WVK5Se8 (C2), (001) surface plane
functional: ML-r²SCAN+rVV10
surface energy: 0.2 J/m2

monolayer PtSe2 on NbSe2
functional: ML-r²SCAN+rVV10 with HSE06 band edges
remark: this method failed a lab check
electron Schottky barrier: 1.3 eV

PtPS (P2_13)
functional: ML-r²SCAN+rVV10
modulus of rigidity: 55 GPa

amorphous Fe44P27Ca16Ba13 oxide
functional: ML-r²SCAN+rVV10
remark: a learned potential made the glass
elastic modulus: 59 GPa

ML BiOI/ZrSiSe interface
functional: ML-r²SCAN+rVV10
work of separation without relaxation: 0.2 J/m2

I-42d MgSiAs2(100) with a P4/nmm LaOBr(001) overlayer
functional: ML-r²SCAN+rVV10 with HSE06 band edges
valence band step from the substrate to the film: -2.6 eV

Pt3Rh2Y (Cmcm)
functional: ML-DFT-r2SCAN
Drude plasma frequency: 4.0 eV

Pnma SrCaSi(100) with a P6_3/mmc LiNbO2(0001) overlayer
functional: ML-r²SCAN+rVV10 with HSE06 band edges
valence band step from the substrate to the film: -1.0 eV

TiBaSi3O9 (P-6c2)
functional: ML-DFT-r2SCAN
remark: without LO-TO splitting
highest optical phonon frequency at Γ: 1130 cm-1

amorphous GeS (atomic ratio Ge:S = 8:92)
functional: ML-r²SCAN+D3
remark: a learned potential made the glass
predicted bandgap without tail states: 2.5 eV

a-Zr0.9Si0.1O2 on GaN
functional: ML-r²SCAN with hybrid band edges
remark: a learned potential made the glass; this method failed a lab check
conduction band offset (insulator relative to the semiconductor): 1.5 eV

SnMn3O8 (P-43n)
functional: ML-r²SCAN+U
modulus of rigidity: 76 GPa